Neural-network predictions for real and hypothetical materials (not simulated directly)

ML-r2SCAN, without spin-orbit coupling, over all directions run on trigonal ordered Hg0.5Zn0.5S [P-3m1] finished: effective mass of electrons = 0.214 m0
ML-r2SCAN run on orthorhombic AgSrP [Pnma] finished: effective mass of electrons = 0.255 m0
ML-r2SCAN+rVV10 run on monoclinic RbNaCd3S4 [Cm] finished: effective mass of electrons = 0.249 m0
ML-r2SCAN run on tetragonal CaAu2O4 [I41/a] finished: effective mass of electrons = 2.59 m0
ML-r2SCAN run on KNa2POSe3 [Cm] finished: effective mass of electrons = 0.46 m0
ML-r2SCAN+rVV10 run on triclinic RbScAl3CdCu3Te9 [P-1] finished: effective mass of electrons = 1.21 m0
ML-r2SCAN+rVV10 run on tetragonal Rb2TlVS4 [I-42m] finished: effective mass of electrons = 2.02 m0
ML-r2SCAN run on monoclinic Tl4P2S5 [P21/c] finished: effective mass of electrons = 0.78 m0
ML-r2SCAN run on Ba2Li2P4WO16 [P-1] finished: effective mass of electrons = 12.7 m0
ML-r2SCAN run on orthorhombic AcInO3 [Pnma] finished: effective mass of electrons = 0.35 m0
ML-r2SCAN+U run on monoclinic K2MnIn2O6 [C2/m] finished: effective mass of electrons = 5.3 m0
ML-r2SCAN run on monoclinic Bi25VO40 [C2] finished: effective mass of electrons = 1.06 m0